Values estimated by a neural network for materials that may not exist:

At the ML-HSE06 + spin-orbit coupling level, Al$_{0.625}$Ga$_{0.375}$P/In$_{0.9375}$Al$_{0.0625}$As grown on InP(110) (remark: this method failed a lab check) shows an E$_c$(In$_{0.9375}$Al$_{0.0625}$As) - E$_c$(Al$_{0.625}$Ga$_{0.375}$P) of -0.36 eV.
At the ML-HSE06 + spin-orbit coupling level, In0.6875Al0.3125As/InP on Hg0.6875Zn0.3125Se(001) (remark: this method failed a lab check) shows an E$_c$(InP) - E$_c$(In$_{0.6875}$Al$_{0.3125}$As) of 0.05 eV.
At the ML-HSE06 + spin-orbit coupling level, AlAs$_{0.125}$P$_{0.875}$/AlAs$_{0.8125}$P$_{0.1875}$ grown on In$_{0.125}$Al$_{0.875}$As(001) (remark: this method failed a lab check) shows an E$_c$(AlAs$_{0.8125}$P$_{0.1875}$) - E$_c$(AlAs$_{0.125}$P$_{0.875}$) of 0.30 eV.
At the ML-HSE06 + spin-orbit coupling level, InAs$_{0.9375}$Sb$_{0.0625}$/Al$_{0.25}$Ga$_{0.75}$As grown on GaAs(001) (remark: this method failed a lab check) shows an E$_c$(Al$_{0.25}$Ga$_{0.75}$As) - E$_c$(InAs$_{0.9375}$Sb$_{0.0625}$) of 0.78 eV.
At the ML-HSE06 + spin-orbit coupling level, In0.8125Ga0.1875As/In0.3125Ga0.6875As0.9375P0.0625 on GaAs(001) (remark: this method failed a lab check) shows an E$_c$(In$_{0.3125}$Ga$_{0.6875}$As$_{0.9375}$P$_{0.0625}$) - E$_c$(In$_{0.8125}$Ga$_{0.1875}$As) of 0.30 eV.
At the ML-HSE06 + spin-orbit coupling level, Ge$_{0.96875}$Sn$_{0.03125}$/In$_{0.3125}$Al$_{0.6875}$P grown on Si$_{0.375}$Ge$_{0.625}$(001) (remark: this method failed a lab check) shows an E$_c$(In$_{0.3125}$Al$_{0.6875}$P) - E$_c$(Ge$_{0.96875}$Sn$_{0.03125}$) of -0.12 eV.
According to ML-HSE06 + spin-orbit coupling, Zn$_{0.5}$Cd$_{0.5}$Se/AlAs grown on InP(001) (remark: this method failed a lab check) has an E$_c$(AlAs) - E$_c$(Zn$_{0.5}$Cd$_{0.5}$Se) of 0.52 eV.
At the ML-HSE06 + spin-orbit coupling level, InP/In0.0625Ga0.9375Sb on InP(110) (remark: this method failed a lab check) shows an E$_c$(In$_{0.0625}$Ga$_{0.9375}$Sb) - E$_c$(InP) of 0.35 eV.
At the ML-HSE06 + spin-orbit coupling level, Hg$_{0.125}$Cd$_{0.875}$Se/Hg$_{0.25}$Zn$_{0.75}$Te grown on InP(110) (remark: this method failed a lab check) shows an E$_c$(Hg$_{0.25}$Zn$_{0.75}$Te) - E$_c$(Hg$_{0.125}$Cd$_{0.875}$Se) of 1.09 eV.
At the ML-HSE06 + spin-orbit coupling level, InAs/In$_{0.0625}$Al$_{0.9375}$Sb grown on In$_{0.125}$Ga$_{0.875}$Sb(001) (remark: this method failed a lab check) shows an E$_c$(In$_{0.0625}$Al$_{0.9375}$Sb) - E$_c$(InAs) of 1.46 eV.
According to ML-HSE06 + spin-orbit coupling, In$_{0.0625}$Ga$_{0.9375}$As$_{0.1875}$Sb$_{0.8125}$/GaAs grown on GaSb(001) (remark: this method failed a lab check) has an E$_c$(GaAs) - E$_c$(In$_{0.0625}$Ga$_{0.9375}$As$_{0.1875}$Sb$_{0.8125}$) of -0.43 eV.
According to ML-HSE06 + spin-orbit coupling, Si0.5625Ge0.3125Sn0.125/Si on InP(001) (remark: this method failed a lab check) has an E$_c$(Si) - E$_c$(Si$_{0.5625}$Ge$_{0.3125}$Sn$_{0.125}$) of -0.37 eV.
According to ML-HSE06 + spin-orbit coupling, InSb/In0.25Al0.75As0.3125P0.6875 on In0.375Ga0.625As(001) (remark: this method failed a lab check) has an E$_c$(In$_{0.25}$Al$_{0.75}$As$_{0.3125}$P$_{0.6875}$) - E$_c$(InSb) of 0.22 eV.
At the ML-HSE06 + spin-orbit coupling level, CdS$_{0.8125}$Se$_{0.1875}$/In$_{0.4375}$Al$_{0.5}$Ga$_{0.0625}$As$_{0.6875}$P$_{0.3125}$ grown on Zn$_{0.25}$Cd$_{0.75}$Se(001) (remark: this method failed a lab check) shows an E$_c$(In$_{0.4375}$Al$_{0.5}$Ga$_{0.0625}$As$_{0.6875}$P$_{0.3125}$) - E$_c$(CdS$_{0.8125}$Se$_{0.1875}$) of 0.59 eV.
According to ML-HSE06 + spin-orbit coupling, In$_{0.25}$Ga$_{0.75}$N/In$_{0.375}$Al$_{0.5}$Ga$_{0.125}$N grown on GaN(0001) (remark: this method failed a lab check) has an E$_c$(In$_{0.375}$Al$_{0.5}$Ga$_{0.125}$N) - E$_c$(In$_{0.25}$Ga$_{0.75}$N) of 0.18 eV.
According to ML-HSE06 + spin-orbit coupling, In0.8125Ga0.1875As0.6875P0.3125/InAs0.1875P0.8125 on InP(001) (remark: this method failed a lab check) has an E$_c$(InAs$_{0.1875}$P$_{0.8125}$) - E$_c$(In$_{0.8125}$Ga$_{0.1875}$As$_{0.6875}$P$_{0.3125}$) of 0.20 eV.
According to ML-HSE06 + spin-orbit coupling, Si0.03125Ge0.96875/Al0.0625Ga0.9375As on InP(001) (remark: this method failed a lab check) has an E$_c$(Al$_{0.0625}$Ga$_{0.9375}$As) - E$_c$(Si$_{0.03125}$Ge$_{0.96875}$) of 0.12 eV.
According to ML-HSE06 + spin-orbit coupling, Cd$_{0.875}$Mg$_{0.125}$Se/In$_{0.4375}$Ga$_{0.5625}$As$_{0.9375}$P$_{0.0625}$ grown on InP(110) (remark: this method failed a lab check) has an E$_c$(In$_{0.4375}$Ga$_{0.5625}$As$_{0.9375}$P$_{0.0625}$) - E$_c$(Cd$_{0.875}$Mg$_{0.125}$Se) of -0.12 eV.
According to ML-HSE06 + spin-orbit coupling, AlSb/In$_{0.25}$Al$_{0.75}$As$_{0.25}$Sb$_{0.75}$ grown on In$_{0.875}$Al$_{0.125}$As(001) (remark: this method failed a lab check) has an E$_c$(In$_{0.25}$Al$_{0.75}$As$_{0.25}$Sb$_{0.75}$) - E$_c$(AlSb) of 0.04 eV.
According to ML-HSE06 + spin-orbit coupling, In0.75Al0.25P/GaAs on Si(001) (remark: this method failed a lab check) has an E$_c$(GaAs) - E$_c$(In$_{0.75}$Al$_{0.25}$P) of 0.03 eV.
According to ML-HSE06 + spin-orbit coupling, In$_{0.0625}$Al$_{0.4375}$Ga$_{0.5}$Sb/In$_{0.375}$Al$_{0.625}$As$_{0.8125}$Sb$_{0.1875}$ grown on InAs(001) (remark: this method failed a lab check) has an E$_c$(In$_{0.375}$Al$_{0.625}$As$_{0.8125}$Sb$_{0.1875}$) - E$_c$(In$_{0.0625}$Al$_{0.4375}$Ga$_{0.5}$Sb) of -0.52 eV.
According to ML-HSE06 + spin-orbit coupling, Hg$_{0.125}$Cd$_{0.6875}$Mg$_{0.1875}$Te/Cd$_{0.125}$Mg$_{0.875}$Te grown on CdTe(001) (remark: this method failed a lab check) has an E$_c$(Cd$_{0.125}$Mg$_{0.875}$Te) - E$_c$(Hg$_{0.125}$Cd$_{0.6875}$Mg$_{0.1875}$Te) of 0.87 eV.
According to ML-HSE06 + spin-orbit coupling, In$_{0.125}$Ga$_{0.875}$As/Al$_{0.125}$Ga$_{0.875}$As$_{0.75}$P$_{0.25}$ grown on GaAs(001) (remark: this method failed a lab check) has an E$_c$(Al$_{0.125}$Ga$_{0.875}$As$_{0.75}$P$_{0.25}$) - E$_c$(In$_{0.125}$Ga$_{0.875}$As) of 0.35 eV.
According to ML-HSE06 + spin-orbit coupling, GaSb/In0.875Al0.125As0.375P0.625 on GaSb(110) (remark: this method failed a lab check) has an E$_c$(In$_{0.875}$Al$_{0.125}$As$_{0.375}$P$_{0.625}$) - E$_c$(GaSb) of -0.68 eV.